Machine-learning estimates, not calculations

According to surrogate r2SCAN+rVV10, hexagonal Zr(10-11) covered by β-Co(110) has a work of separation (WoS) of 4.51 J m-2.